Machine-learning estimates (not calculations):

Calculations on Sr2CrSbSe6 (space group P-4, #81) with ML-r2SCAN+U yield a me* of 0.81 m_e.
Calculations on Nb5S3N3 (space group P3m1, #156) with ML-r2SCAN+rVV10 yield a ΔHf of -1.26 eV/atom.
Calculations on YSiTe3(0001) (space group P3m1, #156) with ML-r²SCAN yield a valence band maximum below the vacuum level of 5.77 eV.
Calculations on KTi2Tl3O6 (space group P2_12_12_1, #19) with ML-r2SCAN+rVV10 yield a ΔHf of -2.23 eV/atom.
With ML-r²SCAN, we obtain for amorphous Ni-B (33 at.% B, balance Ni) (remark: a learned potential made the glass) a ΔEf of -0.16 eV/atom.
With ML-r²SCAN, we obtain for Gd5PtZn4 (space group P4/mmm, #123) an estimated band-gap energy of 0.00 eV.
With ML-r2SCAN with HSE06's shift, we obtain for amorphous zirconium barium oxide (Ba/(Zr+Ba) = 0.3) (remark: a learned potential made the glass; this method failed a lab check) an estimated E_Tauc of 5.23 eV.
With ML-r²SCAN, we obtain for BaNi5Si3 (space group P-6m2, #187) a ΔHf of -0.46 eV/atom.